Estimates, from a fitted model

For each compound: ML-estimated band gap [eV]; ML-estimated shear modulus [GPa]; ML-estimated Debye temperature [K]; ML-estimated volume per atom [Å^3]; ML-estimated hardness [GPa]
Rb0.08K0.92I3 1.68 4.06 98.3 44.0 0.368
CsGdMgS3 [Cmcm, #63] 3.92 18.8 227 27.6 2.14
LiAlFeO3 [P21/c] 2.96 64 611 9.81 6.1
Gd0.02Al0.98PO4 8.26 31.9 492 13.13 8.0
LiCeAs3PO12 3.90 38.5 422 12.99 6.2
CaNb4S11 0.95 28.5 309 20.8 3.80
Cs0.94Tl0.06SbS6 2.20 8.5 171 28.2 1.01
Rb2MoSO6 3.91 12.5 229 17.59 1.99
SnGeSe3 1.55 14.3 179 27.0 1.14
Li0.8K0.2SnP 0.99 24.3 296 23.2 3.11
ScBS3 2.40 29.7 379 18.99 3.50
Ca3MgFe2S5Cl4 1.80 20.1 290 22.4 2.06
Sr1.3Ca0.7VNiO6 1.59 57 458 12.24 7.9
Ca3AsF3 3.20 40.3 430 18.78 4.14
Rb1.95K0.05BaNb2Se11 1.53 10.9 164 29.9 1.40
YbSm2AgO5 3.30 53 336 14.50 7.5